Machine-learning estimates, not calculations

According to ML-HSE06, the K_Ca-O_F pair in fluorite CaF2 has a binding energy associated with K_Ca(0) + O_F(+1) → K_Ca–O_F(+1) of 1.55 eV. According to ML-predicted HSE06, the F interstitial adjacent to Mn occupying one Ga site in zinc-blende GaAs has a binding energy (positive if they attract) (Mn_Ga(-1) + F_i(-1) → Mn_Ga–F_i(-2)) of -0.16 eV. At the ML-HSE06 level, a nearest-neighbor pair of substitutional Na on the Si sublattice and La at a Si site in diamond cubic Si in Fd-3m (remark: shallow levels aren't counted) shows a E(0/-1) − E_VBM of 0.9 eV. At the ML-HSE06 level, a complex of sulfur replacing a phosphorus atom and zirconium replacing an indium atom in zinc-blende InP shows a complex binding energy with E_F at the conduction band's bottom of -0.3 eV. At the ML-estimated r2SCAN level, Ni_i^+1 in rock-salt MgO shows a migration enthalpy of 0.29 eV. According to ML-HSE06, a complex of a N atom occupying a C site and Si in place of one C atom in diamond has a defect-pair binding energy for N_C(0) + Si_C(0) → N_C–Si_C(0) of 1 eV. According to ML-predicted r2SCAN, the interstitial C atom [0] in Si2N2O in Cmc21 (orthorhombic) has a kinetic barrier to long-range diffusion of 1.92 eV. At the estimated r2SCAN level, vacancy-mediated Cu diffusion in TiN in Fm-3m (rock-salt, on N's site, paired with a vacancy of N) shows a diffusion barrier of 4.18 eV. At the ML-estimated HSE06 level, Al occupying one Si site and substitutional Al on the Si site on neighbouring sites in 4H-SiC in P63mc shows a binding energy with the Fermi level at the conduction band's bottom of -0.52 eV. According to surrogate HSE06, a complex of silver substituting for hafnium and a strontium atom occupying a hafnium site in monoclinic HfO2 has a binding energy (attraction positive) for Ag_Hf(0) + Sr_Hf(0) → Ag_Hf–Sr_Hf(0) of 1.19 eV. According to surrogate HSE06, interstitial F with a single Ni atom replacing In as its nearest neighbour in c-In2O3 has a binding energy for all-neutral constituents of 0.65 eV. According to ML-estimated HSE06, a Cl_O substitution next to a lithium atom occupying a gallium site in β-Ga2O3 has a binding energy (positive if they attract) (Cl_O(+1) + Li_Ga(+1) → Cl_O–Li_Ga(+2)) of 0.79 eV. According to ML-HSE06, the Sn monovacancy next to one Cl atom in an interstitial position in rutile SnO2 in P42/mnm has a reaction energy gain for v_Sn(-1) + Cl_i(+1) → v_Sn–Cl_i(0) of 2.9 eV. According to surrogate DFT-HSE06, interstitial vanadium diffusion in garnet Y3Al5O12 in Ia-3d (q=+5) has a migration barrier of 1.43 eV. At the ML-estimated HSE06 level, nitrogen on the aluminum site beside hafnium at an aluminum site in wurtzite AlN shows a binding energy (positive if they attract) (Hf_Al(0) + N_Al(-3) → Hf_Al–N_Al(-3)) of 2.76 eV. According to surrogate HSE06, Zr-site Fe with an adjacent Zr vacancy in charge state -3 in ZrO2 in P42/nmc (tetragonal) has a long-range migration barrier of 2.87 eV. According to ML-predicted HSE06, Mg on Ga's site next to Y on Ga's site in wurtzite GaN (remark: shallow levels aren't counted) has a 0/-1 level relative to the VBM of 0.21 eV. At the ML-HSE06 level, one Si atom in place of a host Se atom as a nearest neighbour of a single Fe interstitial in zinc-blende ZnSe in F-43m shows a binding energy associated with Si_Se(-2) + Fe_i(+1) → Si_Se–Fe_i(-1) of 1.38 eV. According to ML-estimated HSE06, H at an interstitial site next to Hf at a site normally held by Zr in Hf0.5Zr0.5O2 in hafnia's polar orthorhombic form, with Hf and Zr in alternate (001) planes has a binding energy for Hf_Zr(0) + H_i(+1) → Hf_Zr–H_i(+1) of -0.01 eV. At the ML-HSE06 level, substitutional Mg on the Zr site adjacent to a single Na atom replacing Si in zircon, ZrSiO4 (remark: shallow levels aren't counted) shows a E(0/-1) − E_VBM of 1.13 eV. At the surrogate HSE06 level, the La_W substitutional defect in the first coordination shell of Cu at a site normally held by W in 2H-WSe2 (remark: shallow levels aren't counted) shows an energy of the 0/-1 transition below the conduction band bottom of 0.88 eV. At the ML-HSE06 level, substitutional Hf on the Si site immediately neighbouring the Li_Si substitutional defect in β-Si3N4 shows a binding energy associated with Hf_Si(0) + Li_Si(-3) → Hf_Si–Li_Si(-3) of 0.45 eV. According to estimated HSE06, substitutional carbon on the aluminum sublattice paired with a sulfur atom occupying an oxygen site in α-Al2O3 in R-3c has a binding energy (attraction positive) for C_Al(-1) + S_O(0) → C_Al–S_O(-1) of 1.95 eV. At the ML-estimated r2SCAN level, O-site Te with an adjacent O vacancy in charge state 0 in hexagonal La2O3 shows a kinetic barrier to long-range diffusion of 2.86 eV. According to surrogate HSE06, the nearest-neighbour pair of Ga at a site normally held by W and the Cd-on-W substitution in bulk 2H-WS2 (remark: shallow levels aren't counted) has a -2/-3 thermodynamic level (from VBM) of 0.97 eV. According to ML-predicted HSE06, substitutional N on the O site paired with the Ca-on-Si substitution at nearest-neighbour distance in α-quartz SiO2 has a binding energy (positive if they attract) (Ca_Si(-2) + N_O(-1) → Ca_Si–N_O(-3)) of -1.99 eV. According to ML-estimated HSE06, P replacing a B atom next to interstitial Ni in BN in F-43m (remark: shallow levels aren't counted) has a -1/-2 ionization level above the VBM of 5.65 eV. At the ML-predicted HSE06 level, Ti substituting for Zn beside Fe replacing a Zn atom in wurtzite ZnO shows a binding energy of the neutral pair of 0.16 eV. At the estimated r2SCAN level, the +2 state of the Se_Te–V_Te complex in zinc-blende CdTe shows a migration barrier of 1.21 eV. At the estimated HSE06 level, a complex of an Y atom occupying a Ga site and a K_i interstitial in zinc-blende GaP in F-43m shows a charge-neutral pair binding energy of 0.14 eV. At the ML-estimated HSE06 level, the nearest-neighbour configuration of the Cl_i defect and Sr at a site normally held by La in rhombohedral LaAlO3 shows a defect-pair binding energy for Sr_La(-1) + Cl_i(+2) → Sr_La–Cl_i(+1) of 0.7 eV. According to surrogate HSE06, a nearest-neighbor pair of tin substituting for indium and oxygen substituting for arsenic in CuAu-I ordered InGaAs2 in P-4m2 (an ordered alloy) (remark: shallow levels aren't counted) has a ε(+2/0) above the valence band maximum of 0.31 eV.